Surrogate-model predictions

The N–Ge complex (Nᵢ–Ge(Al)) in alpha-aluminum oxide was studied in surrogate HSE06, where its binding energy (positive if they attract) (Ge_Al(+1) + N_i(+1) → Ge_Al–N_i(+2)) equals -0.27 eV.

Within ML-estimated HSE06, a vacancy of Si next to interstitial Mn in 4H-SiC (space group P63mc) is found to have a binding energy (positive if they attract) (v_Si(-1) + Mn_i(0) → v_Si–Mn_i(-1)) of 4.69 eV.